{"formula": "Tc2Ga6Sr5Sb6Te3O6", "sg": "P-1, no. 2", "xc": "ML-r2SCANh", "remark": "without LO-TO splitting", "highest zone-center phonon frequency [cm⁻¹]": 613}